Surrogate-model predictions

| Compound | Method | Remark | Result |
|---|---|---|---|
| monoclinic Pd₇Se₂(101̄)/cubic YIr₂(100) stack | surrogate r2SCAN+rVV10 | - | ideal work of separation (W_sep) 3.5 J/m2 |
| B1 NdTe(100)/cubic Ti₂C(100) stack | surrogate r2SCAN+rVV10 | - | ideal work of separation (W_sep) 1.64 J/m2 |
| hexagonal La(0001)/hexagonal Zr(0001) stack | surrogate r2SCAN+rVV10 | - | ideal work of separation (W_sep) 2.53 J/m2 |
| orthorhombic RuAs₂(001)/cubic CuBr(110) stack | surrogate r2SCAN+rVV10 | - | ideal work of separation (W_sep) 0.95 J/m2 |
| orthorhombic CoB(001)/M-GdNbO₄(110) stack | surrogate r2SCAN+rVV10 | this method failed a lab check: work of separation | ideal work of separation (W_sep) 1.27 J/m2 |
| hexagonal Hf₅Si₃(0001)/hexagonal Si₃N₄(0001) stack | surrogate r2SCAN+rVV10 | this method failed a lab check: work of separation | ideal work of separation (W_sep) 4.19 J/m2 |
| rhombohedral MoB₂(101̄4)/orthorhombic Na₂PtO₂(011) stack | surrogate r2SCAN+rVV10 | this method failed a lab check: work of separation | ideal work of separation (W_sep) 0.97 J/m2 |
| Ti(0001) on Ta2B(101) (CuAl2 structure) | surrogate r2SCAN+rVV10 | this method has passed no lab check, and failed one on pairs that react | separation work 4.78 J/m2 |
| hexagonal Nb₃Se₄(101̄0)/cubic LaNi₂(110) stack | surrogate r2SCAN+rVV10 | - | ideal work of separation (W_sep) 2.15 J/m2 |
| hexagonal Mg(101̄1)/tetragonal CuAlS₂(101) stack | surrogate r2SCAN+rVV10 | this method failed a lab check: work of separation | ideal work of separation (W_sep) 0.96 J/m2 |
| cubic ThN(111)/cubic TbHg(110) stack | surrogate r2SCAN+rVV10 | - | ideal work of separation (W_sep) 2.47 J/m2 |
| 413 MAX phase AlTi₄N₃(0001)/hexagonal BN(0001) stack | surrogate r2SCAN+rVV10 | this method failed a lab check: work of separation | ideal work of separation (W_sep) 0.93 J/m2 |